{"formula": "Nb3TlCu5Te8", "sg": "I4/mmm, tetragonal", "case": "(103) face", "xc": "ML-r²SCAN", "vacuum work function [eV]": 4.4}
{"formula": "Y2MgNi2B3W2", "sg": "P4/mmm, tetragonal", "case": "(114) face", "xc": "ML-RPBE", "RPBE adsorption energy of H [eV]": -0.9}
{"formula": "Cs2Cu3ZrF12", "sg": "P21/m", "xc": "ML-r²SCAN", "formation enthalpy [eV/atom]": -2.8}
{"formula": "Zr5Ni", "sg": "Pnma, orthorhombic", "case": "(101) face", "xc": "ML-r²SCAN", "E_surf [J/m²]": 1.8}
{"formula": "LiSc(BH4)4", "sg": "Ccc2, orthorhombic", "xc": "ML-r²SCAN", "ε_s": 4.9}
{"formula": "Sr3InRuO6", "sg": "R-3c, rhombohedral", "xc": "ML-r²SCAN", "remark": "without LO-TO splitting", "top zone-centre optical mode [1/cm]": 598}
{"formula": "Fr3CsPb28Se26F8", "sg": "P-1, triclinic", "xc": "ML-r2SCAN0", "formation enthalpy [eV/atom]": -1.0}
{"formula": "a-Al2O3/largely disordered CaNb interface", "xc": "ML-r²SCAN", "remark": "a learned potential made the glass; this method failed a lab check", "effective work function [eV]": 3.2}
{"formula": "Li4AlCr3O8", "sg": "P2/m, monoclinic", "xc": "ML-r2SCAN+U and HSE06", "ε_s": 13}
{"formula": "In5Se8", "sg": "P63/mmc, hexagonal", "case": "(0001) face", "xc": "ML-r²SCAN", "vacuum work function [eV]": 6.3}
{"formula": "ordered BeGe0.5Si0.5N2", "sg": "Pmn21, orthorhombic", "case": "germanium vacancy (V_{Ge}) diffusion, ion charge: 2, path: the easiest", "xc": "ML-HSE06 on a learned potential's paths", "migration barrier [eV]": 2.4}
{"formula": "La2MgCu2Pd", "sg": "P-3m1", "xc": "ML-r²SCAN", "predicted band gap E_g [eV]": 0.0}
{"formula": "Si2N2O(110) on an YCrO3(110) substrate", "xc": "ML-r2SCAN+rVV10 with HSE06 band edges", "valence band offset E_v(Si2N2O) − E_v(YCrO3) [eV]": 0.2}
{"formula": "P2TeS2", "sg": "P21/c, monoclinic", "case": "(010) face", "xc": "ML-r²SCAN", "ionisation energy [eV]": 5.6}
{"formula": "Y12Zr5Ni2Te12", "sg": "Cm, monoclinic", "xc": "ML-r2SCAN+rVV10", "formation enthalpy [eV/atom]": -1.2}
{"formula": "Si0.3125Ge0.6875/In0.0625Al0.25Ga0.6875As on GaAs(001)", "xc": "ML-HSE06 + SOC", "remark": "this method failed a lab check", "valence band offset E_v(Si0.3125Ge0.6875) − E_v(In0.0625Al0.25Ga0.6875As) [eV]": 0.5}